Surrogate-model predictions

formula; space group; case; theory; result
ZrO2; -; Mg atom at an interstitial site with charge +2, tetragonal; ML-predicted r2SCAN; activation energy for migration 2.06 eV
SiC; P63mc; W substituting Si and migrating via a Si vacancy in the +2 charge state, 4H; ML-predicted r2SCAN; kinetic barrier to long-range diffusion 5.26 eV